Estimates, from a fitted model

Columns: ML-estimated lattice parameter a [angstroms]; ML-estimated volume per atom [Å³]; ML-estimated bulk modulus B [GPa]; ML-estimated θ_D [K]; ML-estimated thermal conductivity [W m⁻¹ K⁻¹]
Ta0.87W0.13B [Fm-3m] 5.581 11.1 313 562 47.1
SrSiHg [P63mc] 4.540 26 51 234 1.71
Te10Sb6Sn [R-3m] 4.280 32 34.8 169 0.79
Co2O2S [P-3m1] 4.386 12.1 104 421 6.2
Nd2CdSe4 [Fd-3m] 11.98 29 60 194 1.71
LiKSeO4 [P3m1] 5.465 15.4 28.8 310 1.59
SmAs12Os4 [Im-3] 8.53 18.1 146 347 3.29
LiNdS2 [R-3m] 4.128 22 49.9 310 2.05
La0.7Y0.1Lu0.15Eu0.05AlO3 [R-3c] 6.061 10.9 193 568 4.93
Cr2Na2AsHO10 [P31] 8.00 13.5 32.5 347 1.80
Cu2NiGeTe4 [I-42m] 5.942 25 56 215 2.46
Mn2Mo [P63/mmc] 4.550 12.9 196 445 10.5
Co4N6Se [P63mc] 6.79 10.8 146 491 10.3
Ir2CoSr2O7 [P-421m] 7.52 12.8 150 320 2.51
K2Au7 [P-3m1] 6.38 22 65 160 48.8
Ni2Al4Sr [P4/ncc] 8.60 17.3 85 435 31.4
Au3Al7Eu [R-3c] 8.39 18.2 102 299 16.9
HfLaO [R-3m] 3.983 19.7 100 247 11.0
Dy(AgGe)2 [I4/mmm] 4.197 19.3 88 272 29.9
TlRbO2 [R-3m] 3.508 16.7 85 254 2.30
YGe1.18B4.72 [Pm-3m] 4.308 11.2 151 564 29.3
Co2K3O6 [R-3] 8.42 16.3 40.2 283 2.03
Ti0.876Fe1.914Ga0.1575Mo0.0525 [P63/mmc] 5.397 12.9 182 479 9.4
Fe2Se3S9 [P63/m] 9.72 23 17.1 215 2.75
TiNiB2Ir2 [P-62m] 7.13 11.0 286 415 8.8
pyrochlore Hf2Sm2O7 10.51 13.5 175 458 1.94
Ir3Re [Pm-3m] 3.217 14.1 359 430 67
filled skutterudite Fe4CaAs12 8.32 16.9 120 403 3.27
Sn2CoMn4Lu2 [I4/mmm] 5.457 17.9 88 286 5.8
Li0.7Ag0.3YSe2 [I-42d] 8.81 23 52 249 1.12
Bi2MgY6 [P-62m] 8.99 29 53 228 1.99
Rb2TiGe3Te9 [P-3c1] 11.06 34 17.9 143 0.498